formula	functional	work of adhesion W_adh for rigid separation [J/m²]
ZrN(100) contact to HfSe2 monolayer	ML-r2SCAN+rVV10	1.46
NbS2 contact to h-BN monolayer	ML-r2SCAN+rVV10	0.29
TiSe2 contact to HfSe2 monolayer	ML-r2SCAN+rVV10	0.25
Td-MoTe2 contact to MoSSe monolayer (S side down)	ML-r2SCAN+rVV10	0.28
monolayer MoSi2N4 on As(01-12)	ML-r2SCAN+rVV10	0.32
Ag(100) contact to BiOI monolayer	ML-r2SCAN+rVV10	0.50
AuIn2(111) contact to GaS monolayer	ML-r2SCAN+rVV10	0.28
Ir(100) contact to SnSe2 monolayer	ML-r2SCAN+rVV10	4.84
ZrN(100) contact to SnSe2 monolayer	ML-r2SCAN+rVV10	2.42
monolayer ZrS2 on NiSi2(110)	ML-r2SCAN+rVV10	0.39
NbN(100) contact to h-BN monolayer	ML-r2SCAN+rVV10	0.54
Zr(0001) contact to PdSe2 monolayer	ML-r2SCAN+rVV10	5.59
Nb(110) contact to phosphorene monolayer	ML-r2SCAN+rVV10	5.18
Sc(10-10) contact to WS2 monolayer	ML-r2SCAN+rVV10	2.11
monolayer GaS on Sc(0001)	ML-r2SCAN+rVV10	5.98
RhTe2 contact to α-In2Se3 monolayer (octahedral In down)	ML-r2SCAN+rVV10	0.33
Mo(100) contact to PtS2 monolayer	ML-r2SCAN+rVV10	4.59
Pt3Sn(111) contact to MoSi2N4 monolayer	ML-r2SCAN+rVV10	0.47
monolayer MoS2 on VSe2	ML-r2SCAN+rVV10	0.31
IrTe2 contact to ZrS2 monolayer	ML-r2SCAN+rVV10	0.28
Ir(100) contact to GaS monolayer	ML-r2SCAN+rVV10	1.44
In(101) contact to SnS2 monolayer	ML-r2SCAN+rVV10	0.61
Ca2N contact to MoSi2N4 monolayer	ML-r2SCAN+rVV10	0.88
Ni(100) contact to h-BN monolayer	ML-r2SCAN+rVV10	0.83